ML estimates.

crystal, space group, method, result
SrCl2, Fm-3m, ML-HSE06, ε∞ 2.81
Rb3TaNb2B6O18, Pmn21, ML-r²SCAN, r2SCAN electronic dielectric constant 3.02
Sr2ScF7, P21/c, ML-r2SCAN and r2SCAN+rVV10, ε∞ 2.36
Mg2GeS4, I-42m, ML-r2SCAN and r2SCAN+rVV10, ε∞ 4.18